Estimated by a model fitted to DFT

ML-predicted r²SCAN+rVV10 gives scandium(0001) in contact with B-terminated ditantalum boride (001) (remark: this method has passed no lab check, and failed one on pairs that react) a work of separation of 3.9 J/m².

ML-predicted r²SCAN+rVV10 gives P213 RuSi(110) on I-42m Cu2ZnSiTe4(110) a work of separation of 1.62 J/m².

ML-predicted r²SCAN+rVV10 gives a Mn2Au(001)/FeNi3(100) stack a work of separation of 4.3 J/m².

ML-predicted r²SCAN+rVV10 gives a titanium aluminide (110)/cadmium tin arsenide (100) stack (remark: this method failed a lab check: work of separation) a work of separation of 1.7 J/m².

ML-predicted r²SCAN+rVV10 gives a holmium monotelluride (100)/Ti3AlC(110) stack a work of separation of 2.26 J/m².

ML-predicted r²SCAN+rVV10 predicts that a Pt2Te3(0001)/ruthenium aluminide (100) stack has a work of separation of 2.52 J/m².

ML-predicted r²SCAN+rVV10 gives a Cu3Al(001)/niobium-germanium(100) stack a work of separation of 3.19 J/m².

ML-predicted r²SCAN+rVV10 predicts that cerium(001) in contact with vanadium disilicide (11−21) (remark: this method has passed no lab check, and failed one on pairs that react) has a work of separation of 2.96 J/m².

ML-predicted r²SCAN+rVV10 predicts that a lanthanum gallate (110)/cobalt aluminate (111) stack has a work of separation of 2.59 J/m².

ML-predicted r²SCAN+rVV10 gives a calcium dialuminate (110)/ferroelectric orthorhombic hafnium oxide (100) stack a work of separation of 2.43 J/m².

ML-predicted r²SCAN+rVV10 gives a silica(100) [I-42d]/iron diselenide (010) stack a work of separation of 1.6 J/m².

ML-predicted r²SCAN+rVV10 gives a vanadium nitride (100)/Ti3Ge(110) stack a work of separation of 2.7 J/m².